# Machine-learning estimates for materials that may not exist (not simulated directly)

SrSc4Mg5 in P4/mmm; ML-DFT (r2SCAN); lowest Drude plasma frequency 2.19 eV
ZrMnPd in P-3m1; ML-DFT (r2SCAN); lowest Drude plasma frequency 2.17 eV
La5NiPb3 in P63/mcm; ML-DFT (r2SCAN); lowest Drude plasma frequency 1.24 eV
La3Zn3In in Cmcm; ML-DFT (r2SCAN); lowest Drude plasma frequency 1.84 eV
ScNbFeCo8Mo in P21/m; ML-DFT (r2SCAN); lowest Drude plasma frequency 2.33 eV
La2CuMgIn6 in P4mm; ML-DFT (r2SCAN); lowest Drude plasma frequency 2.23 eV
Tl6F5 in C2/m; ML-DFT (r2SCAN); lowest Drude plasma frequency 0.93 eV
Y9Ga9GeAu2 in C2/m; ML-DFT (r2SCAN); lowest Drude plasma frequency 1.76 eV
Pt9CuAl2 in P4/mmm; ML-DFT (r2SCAN); lowest Drude plasma frequency 4.36 eV
Y2Cu5Be2Al3 in R3m; ML-DFT (r2SCAN); lowest Drude plasma frequency 3.95 eV
CaHfZn4In2Ni8 in I4/mmm; ML-DFT (r2SCAN); lowest Drude plasma frequency 2.97 eV
Ti2SnP in R3m; ML-DFT (r2SCAN); lowest Drude plasma frequency 2.82 eV